Compound & Theory & Remark & Predicted Tauc gap [eV] \\
\hline
amorphous AlSiYBON (20.4 at.% Al, 16.2 at.% Si, 7 at.% Y, 2.8 at.% B, 5.4 at.% O and 48.2 at.% N) & ML-r2SCAN with HSE06's shift & a learned potential made the glass; this method failed a lab check & 4.08 \\